{"formula": "Na4Mg2Sn6B9N9Se10S6", "sg": "P-6m2", "xc": "ML-HSE06", "predicted band gap [eV]": 1.30}